Estimates, from a fitted model

# ML-estimated Debye temperature [K]; ML-estimated formation enthalpy [eV/at.]; ML-estimated thermal conductivity [W/(cm K)]; ML-estimated linear expansion coefficient [ppm/K]; ML-estimated melting point [K]
Mn₂Cu₄Si₅O₁₈: 510 -2.23 0.0425 6.2 1401
BaTiCdGe₂: 270 -0.54 0.0174 13.9 1428
K₃NbO₄ [I4̄3m, cubic]: 280 -2.43 0.0171 28.0 1326
La₃Cu₂Tl₂N₃: 230 -0.82 0.068 14.2 1322
Ti₀.₉₆W₀.₀₄B₂: 1200 -1.08 0.97 6.8 3444
LaCoRu₃Sb₁₂: 280 -0.32 0.0169 11.3 1311
Sm₉Cu₁₂Al₁₅Rh₂: 330 -0.51 0.166 14.2 1304
Ca₂NaGaSi₂ [Pnma, orthorhombic]: 370 -0.44 0.0188 17.9 1226
SrAs: 250 -1.20 0.0212 15.8 1628
CaGe₃Pt: 260 -0.59 0.224 14.4 1252
AlNb5Se0.1Sn1.9: 340 -0.32 0.104 9.1 2011
ZrPt₂In: 200 -0.88 0.107 12.2 1947
V₁.₉Ta₀.₁Ge₀.₉₁C: 510 -0.51 0.237 9.3 2035
Ba₀.₈₅Ir₂.₄Rh₁.₆As₁₂: 320 -0.56 0.0464 8.4 1543
MoS₁.₆₅Te₀.₃₅: 280 -0.85 0.260 8.6 1507
CaSiAs: 350 -0.75 0.092 12.4 1501